Sc-Zn-Os-Rh compound Sc2ZnOs2Rh2 [#123], (001) facet / ML-r2SCAN+rVV10 / work function Φ: 3.84 eV